crystal	space group	case	functional	result
orthorhombic Bi2Rb2B2O7	#44	(010)-oriented surface, from the bulk band edges	ML-HSE06 hybrid DFT	ionization energy 5.67 eV
Ca7ScF16	Fm-3m	-	ML-r2SCAN+U	shear modulus 42.5 GPa
Nb	P63/mmc	dilute Ta solute	ML-r2SCAN meta-GGA	enthalpy of dissolution of the solute from its elemental form 0.03 eV
H in Co at 900 K	-	-	ML-r2SCAN meta-GGA	GB segregation free energy -0.20 eV